Machine-learning estimates, not calculations

* Im-3m Mo(110) on F-43m CdTe(110): ML-r2SCAN+rVV10 (remark: this method failed a lab check: work of separation) interfacial work of separation 1.8 J m-2
* cubic Co₂MnSi(110)/cubic Ta₃Al₂C(110) interface: ML-r2SCAN+rVV10 interfacial work of separation 3.8 J m-2